Estimated by a model fitted to DFT

| formula | functional | remark | work of separation [J/m²] |
|---|---|---|---|
| Fm3̄m ScAs(100)/Pnma CoB(110) junction | ML-estimated r²SCAN+rVV10 | - | 2.58 |
| Fm3̄m YSe(100)/Fd3̄m LaPt₂(100) junction | ML-estimated r²SCAN+rVV10 | - | 2.01 |
| C2/c Ta₆S(001)/P6₃/mmc BN(0001) junction | ML-estimated r²SCAN+rVV10 | this method failed a lab check: work of separation | 0.62 |
| Fm3̄m ErSb(100)/P6₃/mmc Li₃P(101̄0) junction | ML-estimated r²SCAN+rVV10 | this method failed a lab check: work of separation | 0.63 |